Estimates for ideal, clean interfaces

Ru<sub>5</sub>Si<sub>3</sub>(110) deposited on Si<sub>3</sub>Ge(112) [diamond structure (110)] by ML-r2SCAN+rVV10 (remark: this method failed a lab check: work of separation) → interfacial work of separation 3.8 J/m²
RuO<sub>2</sub>(100) deposited on Ca<sub>4</sub>P<sub>2</sub>O(001) by ML-r2SCAN+rVV10 (remark: this method failed a lab check: work of separation) → interfacial work of separation 1.74 J/m²